TiO2 (110) (P42/mnm) with a cubic Na2Se (111) overlayer
functional: ML-r2SCAN+rVV10
remark: this method failed a lab check
work of separation: 0.49 J/m2

Fm-3m SnTe(100) on Cmc21 Si2N2O(100)
functional: ML-r2SCAN+rVV10
remark: this method failed a lab check
work of separation: 1.70 J/m2

F-43m AgI(111)A on P41212 TeO2(100), fit 3
functional: ML-r2SCAN+rVV10
remark: this method failed a lab check
work of separation: 0.32 J/m2

R-3c Ti2O3(01-12) on Pnma MoO3(100)
functional: ML-r2SCAN+rVV10
remark: this method failed a lab check
work of separation: 1.86 J/m2

chalcopyrite MgGeAs2 (100) with an orthorhombic Zn2SnO4 (100) [spinel (110)] overlayer
functional: ML-r2SCAN+rVV10
remark: this method failed a lab check
work of separation: 1.76 J/m2

chalcopyrite CuAlTe2 (103) with a CsCl-type HoHg (110) overlayer
functional: ML-r2SCAN+rVV10
remark: this method failed a lab check
work of separation: 1.60 J/m2

tetragonal ZrSiS (001) with a tetragonal TiAlN2 (001) [rock salt (100)] overlayer
functional: ML-r2SCAN+rVV10
remark: this method failed a lab check
work of separation: 1.31 J/m2

rhombohedral NaRhO2 (10-14) with a tetragonal Ba2ZrO4 (001) overlayer
functional: ML-r2SCAN+rVV10
remark: this method failed a lab check
work of separation: 1.31 J/m2

P63mc ZnO(11-20) on Pm-3m PrHg(100)
functional: ML-r2SCAN+rVV10
remark: this method failed a lab check
work of separation: 2.93 J/m2

orthorhombic Zn2SnO4 (001) [spinel (100)] with a cubic NaF (100) overlayer
functional: ML-r2SCAN+rVV10
remark: this method failed a lab check
work of separation: 0.80 J/m2

Fd-3m MgAl2O4(100) on Amm2 BaTiO3(010)
functional: ML-r2SCAN+rVV10
remark: this method failed a lab check
work of separation: 3.28 J/m2

marcasite-type OsSb2 (010) with a rhombohedral MgTiO3 (0001) overlayer
functional: ML-r2SCAN+rVV10
remark: this method failed a lab check
work of separation: 0.40 J/m2

α-CdP2 (100) with a hexagonal AuSn (10-11) overlayer
functional: ML-r2SCAN+rVV10
remark: this method failed a lab check
work of separation: 1.00 J/m2

hexagonal Y5Ge3 (0001) with a fcc Pt (100) overlayer
functional: ML-r2SCAN+rVV10
remark: this method failed a lab check
work of separation: 4.84 J/m2

rhombohedral PdCoO2 (01-12) with a rhombohedral NaHoS2 (0001) overlayer
functional: ML-r2SCAN+rVV10
remark: this method failed a lab check
work of separation: 0.50 J/m2

cubic GeTe (110) with a cubic NaBr (100) overlayer
functional: ML-r2SCAN+rVV10
remark: this method failed a lab check
work of separation: 0.24 J/m2

rhombohedral YOF (0001) with a rhombohedral SnSb2Te4 (0001) overlayer
functional: ML-r2SCAN+rVV10
remark: this method failed a lab check
work of separation: 0.24 J/m2

cubic AlP (110) with a cubic ScPdSb (110) overlayer
functional: ML-r2SCAN+rVV10
remark: this method failed a lab check
work of separation: 1.30 J/m2

perovskite CaSnO3 (001) with a rock-salt MgO (100) overlayer
functional: ML-r2SCAN+rVV10
remark: this method failed a lab check
work of separation: 1.10 J/m2

hexagonal BeO (10-10) with a hexagonal Na3Sb (0001) overlayer
functional: ML-r2SCAN+rVV10
remark: this method failed a lab check
work of separation: 0.50 J/m2

orthorhombic Sb2S3 (100) with a rhombohedral PdCoO2 (01-15) overlayer
functional: ML-r2SCAN+rVV10
remark: this method failed a lab check
work of separation: 1.32 J/m2

rhombohedral AlF3 (0001) with a L10 MnPt (110) overlayer
functional: ML-r2SCAN+rVV10
remark: this method failed a lab check
work of separation: 0.98 J/m2

P63/mmc BaAgSb(10-10) on I41md NbP(001), fit 3
functional: ML-r2SCAN+rVV10
remark: this method failed a lab check
work of separation: 1.98 J/m2

P21/c Bi2O3(010) on Im-3m Cr(110), fit 2
functional: ML-r2SCAN+rVV10
remark: this method failed a lab check
work of separation: 2.42 J/m2

I4/mmm K2MgH4(001) on Fm-3m Cs2SnCl6(100)
functional: ML-r2SCAN+rVV10
remark: this method failed a lab check
work of separation: 0.12 J/m2

Pm-3m CsBr(110) on P63/mcm Y5Si3(0001)
functional: ML-r2SCAN+rVV10
remark: this method failed a lab check
work of separation: 0.69 J/m2

tetragonal BaTiO3 (100) with an orthorhombic LaYO3 (100) overlayer
functional: ML-r2SCAN+rVV10
remark: this method failed a lab check
work of separation: 2.07 J/m2

P-6m2 NbN(10-10) on Pa-3 RuSe2(100)
functional: ML-r2SCAN+rVV10
remark: this method failed a lab check
work of separation: 0.81 J/m2

rhombohedral CaCN2 (01-12) with a cubic RbH (110) overlayer
functional: ML-r2SCAN+rVV10
remark: this method failed a lab check
work of separation: 0.55 J/m2

orthorhombic CaCl2 (110) with a rhombohedral NiS (10-11) overlayer
functional: ML-r2SCAN+rVV10
remark: this method failed a lab check
work of separation: 0.40 J/m2

tetragonal CuInS2 (110) with a monoclinic MgWO4 (11-1) overlayer
functional: ML-r2SCAN+rVV10
remark: this method failed a lab check
work of separation: 0.57 J/m2

cubic TiCoSb (110) with a cubic SrS (100) overlayer, coincidence cell 2
functional: ML-r2SCAN+rVV10
remark: this method failed a lab check
work of separation: 0.84 J/m2